Machine-learning estimates for real and hypothetical materials (not calculations)

the Te(101̄0)/BeO(101̄0) interface was studied in ML-r²SCAN+rVV10 (remark: this method failed a lab check), where its work of separation per unit area equals 0.34 J m⁻².
Within ML-r²SCAN+rVV10, the SnO(001)/ZnF₂(100) interface (remark: this method failed a lab check) is found to have a work of separation per unit area of 0.37 J m⁻².
I4mm Pb2ZrTiO6(110) [perovskite (100)] on I-4 Cu2ZnSnS4(100) was studied in ML-r²SCAN+rVV10 (remark: this method failed a lab check), where its work of separation per unit area equals 0.42 J m⁻².
the MnGa(001)/YOF(0001) interface was studied in ML-r²SCAN+rVV10 (remark: this method failed a lab check), where its work of separation per unit area equals 0.53 J m⁻².
Within ML-r²SCAN+rVV10, the CsBr(110)/LaCu₂(101̄1) interface (remark: this method failed a lab check) is found to have a work of separation per unit area of 0.56 J m⁻².
Within ML-r²SCAN+rVV10, the ZnSnF₆(011̄2)/BaAg₂(011) interface (remark: this method failed a lab check) is found to have a work of separation per unit area of 1.83 J m⁻².
Within ML-r²SCAN+rVV10, I-42d AgAlSe2(101) on R3m CsGeI3(11-20) (remark: this method failed a lab check) is found to have a work of separation per unit area of 0.27 J m⁻².
the Cu₂SiSe₃(010)/Sc₂O₃(100) interface was studied in ML-r²SCAN+rVV10 (remark: this method failed a lab check), where its work of separation per unit area equals 1.32 J m⁻².
Within ML-r²SCAN+rVV10, the InVO₄(010)/AuSn(101̄0) interface (remark: this method failed a lab check) is found to have a work of separation per unit area of 1.00 J m⁻².
Within ML-r²SCAN+rVV10, P4/mmm TiAl(110) on P-4m2 CdZnTe2(100) [zincblende (110)], fit 3 (remark: this method failed a lab check) is found to have a work of separation per unit area of 1.23 J m⁻².
the MgO(100)/hexagonal NbN(101̄0) interface, coincidence cell 2 was studied in ML-r²SCAN+rVV10 (remark: this method failed a lab check), where its work of separation per unit area equals 1.33 J m⁻².
the BeTe(111)B/MgTe(101̄0) interface was studied in ML-r²SCAN+rVV10 (remark: this method failed a lab check), where its work of separation per unit area equals 0.69 J m⁻².